Machine-learning estimates, not calculations

compound, method, remark, work of separation [J/m²]
Be(0001) deposited on Sc-terminated ScB₂(0001) (aluminium diboride type), ML-predicted r2SCAN+rVV10, "this method has passed no lab check, and failed one on pairs that react", 3.23